A machine-learned model estimated all of the following values to approximate the stated functional; they are not calculations or measurements. Some random noise has been added.

This section concerns a vacancy decorated with one Ga and three As on adjacent substitutional sites in germanium, whose total binding energy (neutral cluster relative to all its separate neutral parts, positive if bound) in estimated HSE06 is 5.3 eV.
Estimated HSE06 puts the pair binding energy for one Y atom in place of a host Ge atom and Cd at a site normally held by Ge side by side in germanium (remark: all defects neutral) at 1.19 eV.
The table lists the estimated HSE06 defect-defect binding energy for interstitial Au next to substitutional Pt in silicon (remark: all defects neutral) as 0.81 eV.
Using estimated HSE06, we find that the trapping energy (energy released when the neutral cluster binds one more neutral interstitial) for a vacancy whose nearest neighbours include two Ga in germanium with vanadium at an interstitial site attached is about 2.82 eV.
The estimated HSE06 data give the pairing energy (isolated neutral defects minus neutral pair, positive if bound) for the Mg_Si substitutional defect immediately neighbouring an interstitial Ta atom in silicon as 2.20 eV.
For the sequential binding energy (energy with which the preformed neutral cluster holds one further neutral interstitial) of the defect in silicon made by adding interstitial Ag to a vacancy whose nearest neighbours include two Ga, estimated HSE06 yields 3.6 eV.
The estimated HSE06 functional places the binding energy (cost of moving the two defects far apart, all species neutral) for a single Sn atom replacing Ge with Te occupying one Ge site as its nearest neighbour in Ge at 0.36 eV.
Next is Cd substituting for Si and a single Ge vacancy in adjacent positions in the SiGe lattice (remark: all defects neutral), where estimated HSE06 puts the defect-pair binding energy at about 1.83 eV.
The estimated HSE06 number for the binding energy (separated minus paired, all defects neutral) of the Ag-on-Si substitution adjacent to Pt substituting for Ge in SiGe, ordered as zinc blende (the real alloy is random) is 0.38 eV.
Evaluating the neutral-state binding energy for Bi at a site normally held by Ge next to an interstitial Au atom in SiGe, ordered as zinc blende (the real alloy is random) with estimated HSE06 gives 0.69 eV.
In the estimated HSE06 description of an extra Ag atom between lattice sites attached to the Al2V cluster in germanium, the capture energy (drop in energy on adding one neutral interstitial to the neutral cluster) is 3.0 eV.
The estimated HSE06 attachment energy (one extra neutral interstitial joining a neutral cluster, positive if bound) for the Na interstitial attached to the vacancy-centred ZnV cluster in Ge is 1.7 eV.
For the defect-pair binding energy (all species neutral, positive for attraction) of a pair of adjacent defects in SiGe, ordered as zinc blende (the real alloy is random) comprising an empty Ge lattice site and the S_Ge substitutional defect, estimated HSE06 yields about 2.6 eV.
The estimated HSE06 data give the binding energy for germanium containing a single Nb interstitial and a single Zr interstitial as nearest neighbours (remark: all defects neutral) as 1.62 eV.
Density functional theory with estimated HSE06 puts the binding energy (energy released when two neutral defects form a neutral pair) for Mn occupying one Si site paired with Sn occupying one Si site at nearest-neighbour distance in silicon at about 0.22 eV.
For the first-neighbour pair formed by a single Si atom replacing Ge and an extra Li atom between lattice sites in Ge (remark: all defects neutral), estimated HSE06 gives the pairwise binding energy as 0.23 eV.
